These calculated values have been blurred a little, so none is exact

## rutile GeO₂, Heᵢ migration, q = 0
approximate r²SCAN results
barrier to migration in the [0 0 1] direction: 0.01 eV

## GaInO₄Zn (P2/m, monoclinic), N(O)-V(Zn) associate, atomically ordered alloy
approximate HSE results
remark: N_O–v_Zn(-3) can rearrange into a lower defect; N_O–v_Zn can rearrange into a lower defect; at or just beyond a band edge in HSE06
trap level E_t − E_v (−3/−2): 3.05 eV

## wurtzite GaN, C(N)-Ca(Ga) associate
approximate HSE results
complex binding energy for C(N)[+1] + Ca(Ga)[+1] -> (C(N)-Ca(Ga))[+2] (energy released on pairing): 2.17 eV

## zinc-blende SiGe (F-43m), Sb on Si's site next to interstitial O, an ordered alloy
approximate HSE results
trap level E_t − E_v (−1/+1): 0.74 eV